# ML estimates for possibly hypothetical materials (not first-principles results)

ML-r2SCAN+rVV10 with HSE06 band edges gives Pnma NiSi(001) on I4/mmm Ca4Sb2O(001) (remark: this method failed a lab check) a ΦBn of 0.57 eV.

ML-r2SCAN+rVV10 with HSE06 band edges predicts that cubic InP(110) contacted by cubic Fe(110) (remark: this method failed a lab check) has a ΦBn of 0.12 eV.

ML-r2SCAN+rVV10 with HSE06 band edges gives tetragonal BaHI(001) contacted by trigonal ZrTe2(0001) (remark: this method failed a lab check) a ΦBn of 2.50 eV.

ML-r2SCAN+rVV10 with HSE06 band edges predicts that hexagonal AlN(10-10) contacted by L12 VRh3(100) (remark: this method failed a lab check) has a ΦBn of 2.93 eV.

ML-r2SCAN+rVV10 with HSE06 band edges gives scheelite-type ZrGeO4(001) contacted by tetragonal TaMoN(001) (remark: this method failed a lab check) a ΦBn of 1.01 eV.

ML-r2SCAN+rVV10 with HSE06 band edges gives trigonal SrZn2As2(0001) contacted by hexagonal La(0001) (remark: this method failed a lab check) a ΦBn of 0.48 eV.

ML-r2SCAN+rVV10 with HSE06 band edges predicts that cubic NaF(100) contacted by hcp Er(0001), coincidence cell 2 (remark: this method failed a lab check; 4f levels left out) has a ΦBn of 1.32 eV.

ML-r2SCAN+rVV10 with HSE06 band edges gives rock-salt NiO(100) contacted by cubic CoSi(100) (remark: this method failed a lab check) a ΦBn of 2.39 eV.

ML-r2SCAN+rVV10 with HSE06 band edges gives cubic SrO(100) contacted by fcc Au(111), coincidence cell 2 (remark: this method failed a lab check) a ΦBn of 3.23 eV.

ML-r2SCAN+rVV10 with HSE06 band edges predicts that cubic InP(110) contacted by rock-salt InTe(100) (remark: this method failed a lab check) has a ΦBn of 0.47 eV.

ML-r2SCAN+rVV10 with HSE06 band edges predicts that tetragonal WO3(001) contacted by tetragonal ZrSiS(001) (remark: this method failed a lab check) has a ΦBn of -0.51 eV.

ML-r2SCAN+rVV10 with HSE06 band edges gives tetragonal Ga2AsP(100) [zincblende (110)] contacted by α-Ta(110) (remark: this method failed a lab check) a ΦBn of 0.78 eV.

ML-r2SCAN+rVV10 with HSE06 band edges predicts that orthorhombic Sr2Sn(001) contacted by cubic MgAu(111) (remark: this method failed a lab check) has a ΦBn of 0.48 eV.

ML-r2SCAN+rVV10 with HSE06 band edges predicts that cubic MgS(100) contacted by tetragonal Ti2N(111) (remark: this method failed a lab check) has a ΦBn of 0.43 eV.

ML-r2SCAN+rVV10 with HSE06 band edges gives Fm-3m Pt(100) on Pnma LaCrO3(100) (remark: this method failed a lab check) a ΦBn of 2.54 eV.

ML-r2SCAN+rVV10 with HSE06 band edges predicts that orthorhombic BaTiO3(100) contacted by pyrite-type CuS2(100) (remark: this method failed a lab check) has a ΦBn of 1.95 eV.